Estimated by a model fitted to DFT

germanium dioxide (GeO₂) (space group P4₂/mnm), diffusion of the C_O-V_O complex, rutile, charge state 0 by estimated DFT-r2SCAN -> migration barrier 2.87 eV
silicon carbide (SiC) (space group P6₃mc), diffusion of the F_Si-V_Si complex, 4H, charge state -1 by ML-predicted DFT-HSE06 -> migration barrier 6.3 eV
alumina (Al₂O₃) (space group R-3c), interstitial S diffusion, corundum, charge state 0 by estimated DFT-HSE06 -> migration barrier 1.38 eV
indium phosphide (InP) (space group F-43m), interstitial Ge diffusion, zinc-blende, charge state +4 by ML-predicted DFT-r2SCAN -> migration barrier 1.96 eV
scandium oxide (Sc₂O₃) (space group Ia-3), diffusion of the La_Sc-V_Sc complex, bixbyite, charge state -3 by surrogate DFT-r2SCAN -> migration barrier 2.8 eV
zinc oxide (ZnO) (space group P6₃mc), interstitial Ti diffusion, wurtzite, charge state +3 by ML-DFT-HSE06 -> migration barrier 1.27 eV
indium oxide (In₂O₃) (space group Ia-3), interstitial Ti diffusion, bixbyite, charge state +2 by ML-estimated DFT-HSE06 -> migration barrier 1.65 eV